| Formula | Symmetry | Case | Functional | Formation energy E_f [eV] |
|---|---|---|---|---|
| Al4C2SeS | Pc | neutral Al vacancy, under aluminum-rich conditions | ML-r²SCAN | 5.10 |
| W4CoSi | P4/mcc | neutral Co vacancy, under cobalt-rich conditions | ML-r²SCAN | 2.24 |
| Sn12GeAs3N4 | C2/m | neutral N vacancy, under nitrogen-rich conditions | ML-r²SCAN | 0.74 |
| P5N6 | P63/mcm | neutral P vacancy, P-rich | ML-r²SCAN | 0.93 |